Neural-network predictions for known or invented materials (not simulated directly):

We ran ML-r2SCAN meta-GGA on Na₃As [P31m] and found that its isotope-pure κ_ph at room temperature, averaged over directions (BTE, r2SCAN) is 1.02 W m⁻¹ K⁻¹.
We ran ML-r2SCAN meta-GGA on CaZnAsF [P4/nmm] (at 300 K) and found that its lattice thermal conductivity κ_pure of isotopically pure material is 3.7 W m⁻¹ K⁻¹.
When Mg₃Nb₆O₁₁ [P3̄m1] (at 300 K) is calculated with ML-r2SCAN meta-GGA, the lattice thermal conductivity κ_pure of isotopically pure material is 19.0 W m⁻¹ K⁻¹.
When Ba₅CaHfPb₃O₁₂ [P2₁] is calculated with ML-r2SCAN meta-GGA, the isotope-pure κ_ph at room temperature, averaged over directions (BTE, r2SCAN) is 1.13 W m⁻¹ K⁻¹.
When ordered Ba₀.₅Sr₀.₃Ca₀.₂Te₀.₅Se₀.₃S₀.₂ [Pc] is calculated with ML-r2SCAN+rVV10, the isotope-pure κ_ph at room temperature, averaged over directions (BTE, r2SCAN) is 2.45 W m⁻¹ K⁻¹.
We ran ML-r2SCAN+U on Bi₂NiHfO₆ [P2₁/c] (at 300 K) and found that its lattice thermal conductivity κ_pure of isotopically pure material is 1.93 W m⁻¹ K⁻¹.
We ran ML-r2SCAN meta-GGA on Sr₇Ca₂O₉ [P2/m] and found that its isotope-pure κ_ph at room temperature, averaged over directions (BTE, r2SCAN) is 5.0 W m⁻¹ K⁻¹.
We ran ML-r2SCAN+U on La₂MgTiGeN₂O₁₂ [P1̄] (at 300 K) and found that its lattice thermal conductivity κ_pure of isotopically pure material is 2.55 W m⁻¹ K⁻¹.
When SiB₄CP₄ [Cm] is calculated with ML-r2SCAN meta-GGA, the isotope-pure κ_ph at room temperature, averaged over directions (BTE, r2SCAN) is 232 W m⁻¹ K⁻¹.
We ran ML-r2SCAN+rVV10 on Ca₂ZnP₂ [Cmc2₁] (at 300 K) and found that its lattice thermal conductivity κ_pure of isotopically pure material is 3.23 W m⁻¹ K⁻¹.
We ran ML-r2SCAN meta-GGA on NbFeOsAl [F4̄3m] (temperature: 300) and found that its isotope-pure κ_ph at room temperature, averaged over directions (BTE, r2SCAN) is 34 W m⁻¹ K⁻¹.
We ran ML-r2SCAN+rVV10 on InGeTe₃ [R3̄] and found that its isotope-pure κ_ph at room temperature, averaged over directions (BTE, r2SCAN) is 1.85 W m⁻¹ K⁻¹.
When BaSn2O5 [P-1] (at 300 K) is calculated with ML-r2SCAN meta-GGA, the lattice thermal conductivity κ_pure of isotopically pure material is 4.0 W m⁻¹ K⁻¹.
When Zn2Ta2O7 [R32] is calculated with ML-r2SCAN meta-GGA, the isotope-pure κ_ph at room temperature, averaged over directions (BTE, r2SCAN) is 2.98 W m⁻¹ K⁻¹.
We ran ML-r2SCAN meta-GGA on SrMgCl₄ [Cmcm] (at 300 K) and found that its lattice thermal conductivity κ_pure of isotopically pure material is 1.20 W m⁻¹ K⁻¹.
We ran ML-r2SCAN meta-GGA on Na2Si2O5 [Ccc2] and found that its isotope-pure κ_ph at room temperature, averaged over directions (BTE, r2SCAN) is 3.4 W m⁻¹ K⁻¹.
When Ba₂MgBi₂ [Cmc2₁] is calculated with ML-r2SCAN meta-GGA, the isotope-pure κ_ph at room temperature, averaged over directions (BTE, r2SCAN) is 1.39 W m⁻¹ K⁻¹.
We ran ML-r2SCAN meta-GGA on Mg₇TaPt₇F₄₇ [R32] (at 300 K) and found that its lattice thermal conductivity κ_pure of isotopically pure material is 2.26 W m⁻¹ K⁻¹.
When CdIn₂SiAs₄ [I4̄2m] (at 300 K) is calculated with ML-r2SCAN+rVV10, the lattice thermal conductivity κ_pure of isotopically pure material is 9.2 W m⁻¹ K⁻¹.
We ran ML-r2SCAN meta-GGA on Sr2Sn(OH)8 [P21/c] and found that its isotope-pure κ_ph at room temperature, averaged over directions (BTE, r2SCAN) is 2.16 W m⁻¹ K⁻¹.
We ran ML-r2SCAN+rVV10 on Cs₄VSe₄ [P4₂/nmc] (at 300 K) and found that its lattice thermal conductivity κ_pure of isotopically pure material is 0.41 W m⁻¹ K⁻¹.
When Rb8SnSb4 [Fd-3m] (temperature: 300) is calculated with ML-r2SCAN meta-GGA, the isotope-pure κ_ph at room temperature, averaged over directions (BTE, r2SCAN) is 0.51 W m⁻¹ K⁻¹.
When LaGeTaO₆ [P312] (temperature: 300) is calculated with ML-r2SCAN meta-GGA, the isotope-pure κ_ph at room temperature, averaged over directions (BTE, r2SCAN) is 4.5 W m⁻¹ K⁻¹.
We ran ML-r2SCAN+rVV10 on Zn₃GaAg₉Se₂S₇ [R3c] (at 300 K) and found that its lattice thermal conductivity κ_pure of isotopically pure material is 0.37 W m⁻¹ K⁻¹.
When Al2Ga3Ag4P5S10 [Pmm2] (at 300 K) is calculated with ML-r2SCAN+rVV10, the lattice thermal conductivity κ_pure of isotopically pure material is 1.55 W m⁻¹ K⁻¹.
When GaOCl [Pmmn] (at 300 K) is calculated with ML-r2SCAN+rVV10, the lattice thermal conductivity κ_pure of isotopically pure material is 10.2 W m⁻¹ K⁻¹.
When Lu2Mn3ZnBi2O12 [C2] (at 300 K) is calculated with ML-r2SCAN meta-GGA, the lattice thermal conductivity κ_pure of isotopically pure material is 2.17 W m⁻¹ K⁻¹.
We ran ML-r2SCAN meta-GGA on ordered In₀.₁₂₅Al₀.₈₇₅As [F4̄3m] and found that its isotope-pure κ_ph at room temperature, averaged over directions (BTE, r2SCAN) is 38 W m⁻¹ K⁻¹.
We ran ML-r2SCAN+U on SrLaMnFeO6 [R3] (at 300 K) and found that its lattice thermal conductivity κ_pure of isotopically pure material is 3.19 W m⁻¹ K⁻¹.
When ZnInAl₂As₃Te [Pm] (temperature: 300) is calculated with ML-r2SCAN meta-GGA, the isotope-pure κ_ph at room temperature, averaged over directions (BTE, r2SCAN) is 13.0 W m⁻¹ K⁻¹.
We ran ML-r2SCAN+rVV10 on Cs₂PtCl₄ [P4/mmm] (at 300 K) and found that its lattice thermal conductivity κ_pure of isotopically pure material is 0.72 W m⁻¹ K⁻¹.
When Cs₂MgSnTe₄ [I4̄2m] is calculated with ML-r2SCAN+rVV10, the isotope-pure κ_ph at room temperature, averaged over directions (BTE, r2SCAN) is 1.09 W m⁻¹ K⁻¹.